## glassy Te–Ti–Y–O (20.4 at.% Te, 9.8 at.% Ti, 3.7 at.% Y and 66 at.% O)
an ML model of a learned potential results
density: 4.62 g/cm³

## glassy La–Si–O (21.8 at.% La, 15.2 at.% Si and 63 at.% O)
an ML model of a learned potential results
density: 4.95 g/cm³

## glassy Si–Al–O (20.1 at.% Si, 15.8 at.% Al and 64 at.% O)
an ML model of a learned potential results
density: 2.42 g/cm³

## glassy GeSiAsSe (atomic ratio Ge:Si:As:Se = 24:16:11:49)
an ML model of a learned potential results
density: 3.99 g/cm³

## melt-quenched amorphous GaAlSb (atomic ratio Ga:Al:Sb = 63:18:19)
an ML model of a learned potential results
density: 4.76 g/cm³

## glassy Si–Ti–O (29.3 at.% Si, 4 at.% Ti and 66.7 at.% O)
an ML model of a learned potential results
density: 2.24 g/cm³

## glassy Si–Sc–Al–Y–O (13.8 at.% Si, 11.5 at.% Sc, 9.7 at.% Al, 2.2 at.% Y and 62.8 at.% O)
an ML model of a learned potential results
density: 3.05 g/cm³

## amorphous Al74Si20Ta6 oxide
an ML model of a learned potential results
density: 3.18 g/cm³

## amorphous Si51Y35Mg14 oxide
an ML model of a learned potential results
density: 3.51 g/cm³

## glassy Mg–Al–Si–O (22.3 at.% Mg, 17.5 at.% Al, 3.9 at.% Si and 56.3 at.% O)
an ML model of a learned potential results
density: 2.85 g/cm³

## glassy Si–Ta–Mg–O–N (25.1 at.% Si, 7.2 at.% Ta, 5.7 at.% Mg, 37.8 at.% O and 24.2 at.% N)
an ML model of a learned potential results
density: 3.95 g/cm³

## glassy Ta–La–Si–O–N (16.4 at.% Ta, 10.2 at.% La, 9.9 at.% Si, 38.1 at.% O and 25.4 at.% N)
an ML model of a learned potential results
density: 6.09 g/cm³